Estimated by a model fitted to DFT

1. w-AlN, nearest-neighbour configuration of a single Zr atom replacing Al and Sn occupying one Al site: estimated HSE06 stabilization energy of the pair in Sn_Al(+1) + Zr_Al(+1) → Sn_Al–Zr_Al(+2) -0.55 eV
2. CuAu-type InGaAs2, Ag at a site normally held by Ga with Be on the In sublattice as its nearest neighbour, an ordered alloy: ML-predicted HSE06 defect-pair binding energy for Ag_Ga(-1) + Be_In(-1) → Ag_Ga–Be_In(-2) -0.02 eV